Estimates, from a fitted model

Cu2Sn0.1Ge0.9S3 is characterized by an ML-estimated E_g of 1.61 electronvolts.

Yes — the room-temperature ML-estimated average volume per atom of NdAgH2Se2O9 is 13.1 Å³.

props['CrB8O15 [P21/m]']['ML-estimated band gap'] = '3.3 electronvolts'

Quick answer: Cd2Si has a room-temperature ML-estimated elastic constant c44 of 31 GPa.